# Output of a DFT surrogate for possibly hypothetical materials (not simulated directly)

formula; symmetry; case; functional; remark; result
In2Ga2AsP3; C2, No. 5; Na-on-As substitution (Na_{As}); an ML model of the study of a defect (r2SCAN+rVV10, against HSE06's band edges); further charges may be stable; defect's formation energy in mid-gap, under the growth that favours it 2.19 eV
LiMg8In3Cu4Te12; Cmcm, No. 63; -; ML-HSE06 hybrid DFT; -; electronic permittivity 8.3